Machine-learning estimates, not calculations

| compound | functional | work per unit area to separate the interface into two free surfaces [J m-2] |
|---|---|---|
| YZn(111) (Pm-3m) on top of Mg(0001) (P6_3/mmc) | ML-estimated r²SCAN+rVV10 | 2.03 |
| RbAu(100) (Pm-3m) on top of InGaN2(010) (Pmc2_1) [wurtzite (10-10)] | ML-estimated r²SCAN+rVV10 | 1.04 |
| ScSi(010) (Cmcm) on top of SrSn(010) (Cmcm) | ML-estimated r²SCAN+rVV10 | 0.92 |
| SrSb2O6(10-12) (P-31m) on top of BN(100) (F-43m) | ML-estimated r²SCAN+rVV10 | 3.02 |
| TiSi2(001) (Fddd) on top of TiH2(101) (I4/mmm) | ML-estimated r²SCAN+rVV10 | 2.5 |
| Sr3BiN(110) (Pm-3m) on top of KPrS2(10-14) (R-3m) | ML-estimated r²SCAN+rVV10 | 0.65 |
| TaAs(001) (I4_1md) on top of Pt(100) (Fm-3m) | ML-estimated r²SCAN+rVV10 | 4.64 |
| Pt(111) (Fm-3m) on top of CoSi(110) (P2_13) | ML-estimated r²SCAN+rVV10 | 4.18 |
| P4/mmm CuAu(101) on Fd-3m YNi2(111) | ML-estimated r²SCAN+rVV10 | 3.4 |
| AlP(100) (F-43m) on top of MgTe(11-20) (P6_3mc) | ML-estimated r²SCAN+rVV10 | 1.07 |
| Sc3InN(110) (Pm-3m) on top of Cu3Au(110) (Pm-3m) | ML-estimated r²SCAN+rVV10 | 2.93 |
| TiS3(001) (P2_1/m) on top of AlF3(01-12) (R-3c) | ML-estimated r²SCAN+rVV10 | 0.19 |